{"formula": "N12H16B2Mg", "sg": "P21/c", "xc": "ML-HSE06 hybrid DFT", "estimated band gap [eV]": 5.4}
{"formula": "Sr13Fe8O30", "sg": "R-3", "xc": "ML-HSE06 hybrid DFT", "estimated band gap [eV]": 0.0}
{"formula": "CsRb5Cl6", "sg": "C2/m", "xc": "ML-HSE06 hybrid DFT", "estimated band gap [eV]": 6.3}
{"formula": "Sr2BeN2", "sg": "C2/m", "xc": "ML-DD-RSH-CAM with spin-orbit coupling", "estimated band gap [eV]": 2.5}